A fitted model's guesses (not first-principles results):

Ca5Pb3Zr8O24 (space group R-3, No. 148) | ML-r2SCAN meta-GGA | m_h: 2.53 m_e
Rb2K2HgSb2 (space group R-3m, No. 166) | ML-r2SCAN+rVV10 | m_h: 2.21 m_e
La2Tl3BiTe3S3 (space group P2_1/m, No. 11) | ML-r2SCAN+rVV10 | m_h: 0.48 m_e
Ti7Br16 (space group P2_1/c, No. 14) | ML-r2SCAN+U | m_h: 12.5 m_e
Nd3CoAlS7 (space group P6_3, No. 173) | ML-r2SCAN meta-GGA | m_h: 4.2 m_e
Y2MgO4 (space group P2_1/m, No. 11) | ML-r2SCAN meta-GGA | m_h: 1.94 m_e
GaAlS3 (space group Cmc2_1, No. 36) | ML-r2SCAN+rVV10 | m_h: 1.16 m_e
TlSrLaBr6 (space group P-31c, No. 163) | ML-r2SCAN+rVV10 | m_h: 0.97 m_e
In2TaO5 (space group P1, No. 1) | ML-r2SCAN meta-GGA | m_h: 3.05 m_e
BiMg2InO6 (space group R3, No. 146) | ML-r2SCAN meta-GGA | m_h: 4.6 m_e
Ra6Ge5Se15 (space group P1, No. 1) | ML-r2SCAN+U | m_h: 3.08 m_e
HoAuS2 (space group R-3m, No. 166) | ML-r2SCAN+rVV10 | m_h: 0.59 m_e
C18H12F2O4Zn (space group P-1, No. 2) | ML-r2SCAN+rVV10 | m_h: 10.9 m_e
BaLi2RuF8 (space group P2/m) | ML-r2SCAN meta-GGA | m_h: 26.2 m_e
Nd3Gd6Mo2WO21 (space group Pmm2, No. 25) | ML-r2SCAN+U | m_h: 6.9 m_e
Ba2HfSiO6 (space group Fm-3m, No. 225) | ML-r2SCAN meta-GGA | m_h: 1.83 m_e
C10H24MnN2O16S2 (space group P-1, No. 2) | ML-r2SCAN+U+rVV10 | m_h: 15.4 m_e
MgRuTaO6 (space group P312, No. 149) | ML-r2SCAN meta-GGA | m_h: 4.5 m_e
Tl5In3Se7 (space group C2/m, No. 12) | ML-r2SCAN+rVV10 | m_h: 0.51 m_e
CsTlHgBr4 (space group P2_1/m, No. 11) | ML-r2SCAN+rVV10 | m_h: 1.58 m_e
KCBrCl2 (space group P222_1, No. 17) | ML-r2SCAN+rVV10 | m_h: 3.8 m_e
BaPd2O3 (space group I4_1/amd, No. 141) | ML-r2SCAN meta-GGA | m_h: 2.18 m_e
Y2Mg2Mn2Se3S3 (space group P2_1/m, No. 11) | ML-r2SCAN meta-GGA | m_h: 1.52 m_e
CuMg2InTe4 (space group I-4) | ML-r2SCAN+rVV10 | m_h: 0.83 m_e